Machine-learning estimates, not calculations

compound & method & remark & work of separation [J/m²] \\
\hline
CuI(10-10) [P6_3mc]/LuVO4(100) [I4_1/amd] junction & ML-estimated r2SCAN+rVV10 & - & 0.2 \\
P42/nmc ZrO2(001) on Pnma SrCO3(101) & ML-estimated r2SCAN+rVV10 & - & 0.9 \\
I4/mcm CuAl2(211) on Fm-3m Rh(111) & ML-estimated r2SCAN+rVV10 & - & 4.6 \\
Pm-3m BaMoO3(100) on Pm-3m FeNi3(100) & ML-estimated r2SCAN+rVV10 & - & 3 \\
PbSe(110) [Fm-3m]/Cu2O(110) [Pn-3m] junction & ML-estimated r2SCAN+rVV10 & - & 1.4 \\
TaN(11-20) [P-6m2]/YF3(101) [Pnma] junction & ML-estimated r2SCAN+rVV10 & this method failed a lab check: work of separation & 1 \\
Bi2Al4O9(010) [Pbam]/LaCrO3(001) [Pnma] junction & ML-estimated r2SCAN+rVV10 & - & 0.8 \\
NbB(010) [Cmcm]/K2PdCl6(110) [Fm-3m] junction & ML-estimated r2SCAN+rVV10 & this method failed a lab check: work of separation & 2.5 \\
Pm-3m PrHg(111) on Fm-3m Au(111) & ML-estimated r2SCAN+rVV10 & - & 2.6 \\
SrHg(100) [Pm-3m]/Al2O3(100) [C2/m] junction & ML-estimated r2SCAN+rVV10 & this method failed a lab check: work of separation & 0.6 \\
SrZn2As2(0001) [P-3m1]/Ca2AsI(0001) [R-3m] junction & ML-estimated r2SCAN+rVV10 & - & 0.2 \\
Cu3Al(001) [Pmmn]/Ru5Si3(100) [Pbam] junction & ML-estimated r2SCAN+rVV10 & - & 3.9 \\